Surrogate-model predictions for materials that may not exist (not simulated directly):

Task: estimate the ML-r2SCAN result for a V_C[0] center in SrCN₂ (strontium cyanamide) in R3̄m (μ_C at the C-rich limit).
Answer: formation enthalpy 3.8 eV

Task: estimate the ML-r²SCAN+rVV10 result for the ordered AuSBr₀.₂₅Cl₀.₇₅ (001) surface in Pmc2₁.
Answer: E_surf 0.2 J/m²

Task: estimate the ML-HSE06 result for a S_Ge center in Ge₃N₄ (germanium(IV) nitride) in Fd3̄m (remark: further charges may be stable).
Answer: (+/0) thermodynamic transition level above the valence band edge 2.3 eV

Q: What does ML-r2SCAN give for the YZr₄C₄N (301) surface in I4/mmm?
A: The work function is 3.5 eV.